1. Ca2InO6Th (P-3m1, no. 164): ML-r2SCAN+U and HSE06 electronic polarisability 16.7 Å³ per formula unit
2. C8Hf3Sc3Ta (R-3m, no. 166): ML-r²SCAN daylight through a 10 nm film 37.2 %